Machine-learning estimates, not calculations

{"formula": "4H-SiC", "case": "diffusing Mn interstitials [+3]", "xc": "ML-predicted HSE06", "migration barrier [eV]": 2.8}